README: all listed values are machine-learned estimates of what the stated method would give and should not be cited as calculations or measurements. Some random noise has been added.

For S occupying one Ge site where V₃Pt meets Ge (111) (remark: an idealized interface), the segregation energy (negative when the best interface site is more stable than a site inside the semiconductor) at the ML-predicted r2SCAN level of theory is -2.2 eV.
In the case of an interstitial N atom at the buried interface of SrSi-covered Si (110) (remark: an idealized interface), the interface segregation energy (lowest-energy interface site minus semiconductor bulk site) from ML-predicted r2SCAN is -3.42 eV.
ML-predicted r2SCAN | the N interstitial at the buried interface of IrGa-covered Si (110) (remark: an idealized interface) | segregation energy per dopant atom | about -1.8 eV
When interstitial Cl at the interface that SiGe (110) forms with Li (remark: an idealized interface) is treated with ML-predicted r2SCAN, the interface segregation energy is -5.2 eV.
Estimated segregation energy (dopant energy at the best interface site minus that inside the semiconductor) for interstitial Fe at the TaSi₂ (CrSi2 type)/SiGe (110) interface (remark: an idealized interface) (ML-predicted r2SCAN): -3.0 eV.
Turning to a single Mo interstitial at the interface between PtSi (MnP type) and SiGe (110) (remark: an idealized interface), the ML-predicted r2SCAN interfacial segregation energy amounts to -1.8 eV.
In the ML-predicted r2SCAN description of one S atom in an interstitial position where a-Ta₀.₉Nb₀.₁O₂.₅ meets Si (001) (remark: an idealized interface; a learned potential made the glass), the dopant segregation energy (best interface site relative to the semiconductor interior, negative if the interface is preferred) is -1.8 eV.
For reference, the ML-predicted r2SCAN segregation energy (final minus initial energy as the dopant leaves the semiconductor interior for the best interface site) for interstitial Hf sitting between the CoAl film and the Si (001) surface (remark: an idealized interface) is -2.68 eV.
The ML-predicted r2SCAN data give the dopant segregation energy (best interface site relative to the semiconductor interior, negative if the interface is preferred) for one Te atom in place of a host Si atom at an interface site in the Pb/Si (001) stack (remark: an idealized interface) as -2.5 eV.
In ML-predicted r2SCAN, the interfacial segregation energy associated with Te on a host lattice site at the interface between VN and Si (110) (remark: an idealized interface) is -1.4 eV.
The segregation energy (energy change on moving the dopant from inside the semiconductor to its most stable interface site) that ML-predicted r2SCAN assigns to an extra Zn atom between lattice sites at the buried interface of YRh (relaxed from COD 2310893)-covered Si (001) (remark: an idealized interface) is about -2.3 eV.
For the segregation energy (energy change on moving the dopant from inside the semiconductor to its most stable interface site) of CoSi₂ (fluorite type) on Ge (110) with Be on the Ge sublattice at the interface (remark: an idealized interface), ML-predicted r2SCAN yields -1.0 eV.
The ML-predicted r2SCAN data give the segregation energy (energy change on moving the dopant from inside the semiconductor to its most stable interface site) for an interface between VRh₃ and Si (111) containing the N_i defect (remark: an idealized interface) as -1.31 eV.
For a system consisting of one N atom in an interstitial position at an interface site in the Yb₃Ge₅/Si (111) stack (remark: an idealized interface), the ML-predicted r2SCAN interfacial segregation energy is -2.61 eV.
[ML-predicted r2SCAN] The segregation energy for CuAl (relaxed from COD 9017528) on Si (001) with a single Ti interstitial at the interface (remark: an idealized interface) is -1.7 eV.
ML-predicted r2SCAN | interstitial Ru at the boundary between Ge (001) and a film of In (remark: an idealized interface) | segregation energy (energy change on moving the dopant from inside the semiconductor to its most stable interface site) | -2.42 eV
